README: all listed values are machine-learned estimates of what the stated method would give and should not be cited as calculations or measurements. Some random noise has been added.

For a complex of an extra Ag atom between lattice sites and one Be atom in place of a host Zn atom at nearest-neighbour separation in zinc-blende ZnS, we find the ML-HSE06 pair binding strength (energy by which the neutral pair lies below its separate neutral constituents) to be 0.79 eV.
If you need the segregation energy (best interface site versus semiconductor bulk, negative values favour pile-up) for the Ta_i defect sitting between the TiAl3 film and the Si(001) surface (remark: an idealized interface), ML-r2SCAN gives -1.8 eV.
Note that the ML-r2SCAN separation energy per unit area (after relaxation, impurity kept on the side that minimizes the energy) for a film of Cu(111) on K2NiF4-type Sr2TiO4(001) with a sheet density of 4.0e14 C atoms per cm² at the interface (remark: not checked against measurements) is 0.99 J/m2.
For a single As atom replacing C directly beside a single In atom replacing Si in SiC (P63mc), the pair binding energy (energy of the isolated neutral defects minus that of the neutral pair) expected from ML-HSE06 is about 2.6 eV.
Entry for one W atom in an interstitial position next to N substituting for C in 3C-SiC: ML-HSE06 neutral binding energy (referenced to the two isolated neutral defects, positive if pairing is favoured) = 1.3 eV.
For the In-on-Al substitution as a nearest neighbour of the N_i defect in α-Al2O3 (remark: all defects neutral), the ML-HSE06 binding energy is about 0.8 eV.
Q: What is the ML-r2SCAN interfacial segregation energy (energy at the preferred interface site, taking the semiconductor interior as zero) for an interface between PtSi and SiGe(110) containing an interstitial Na atom (remark: an idealized interface)? A: -1.6 eV.
For a system consisting of an interstitial Ru atom held at the vacancy-dopant cluster C2V in Si (remark: all defects neutral), the ML-HSE06 incremental interstitial binding energy is 3.6 eV.
ML-r2SCAN puts the energy of segregation (dopant at the optimal interface site minus dopant in the semiconductor) for the As-on-Si substitution at the amorphous Y2O3/Si(001) interface (remark: an idealized interface; a learned potential made the glass) at -0.02 eV.
Estimated binding energy (drop in energy from two distant neutral defects to one neutral pair) for the first-neighbour pair formed by Be at a site normally held by W and an extra Hf atom on the monolayer in monolayer WS2 (ML-HSE06): 5.1 eV.
As for the O_i defect attached to a single In4V defect in Si (Fd-3m) (remark: all defects neutral), the interstitial trapping energy with ML-HSE06 comes out at 1.5 eV.
Density functional theory with ML-HSE06 puts the defect binding energy (pair and separate parts all uncharged, positive means bound) for one F atom in place of a host As atom and a single F interstitial in adjacent positions in the zinc-blende GaAs lattice at about 3.2 eV.
Using ML-HSE06, we find that the pairing energy (isolated neutral defects minus neutral pair, positive if bound) for Li at a site normally held by Si in the first coordination shell of W substituting for Si in 3C-SiC is about 1.80 eV.
For an overlayer of Mo(110) on LiF(001) (rock salt structure) with 9.5 S atoms per square nanometre at the buried interface (remark: not checked against measurements), the ML-r2SCAN interfacial work of separation (both surfaces relaxed, impurity retained by the one that binds it more strongly) is about 0.10 J/m2.
Using ML-r2SCAN+rVV10, we find that the relaxed work of adhesion for the Cu(001)/TiSi-ended Mn5Si3-type Ti5Si3(10-11) junction incorporating B at a coverage of 3/4 ML (remark: this method has passed no lab check, and failed one on pairs that react) is about 2.9 J/m2.
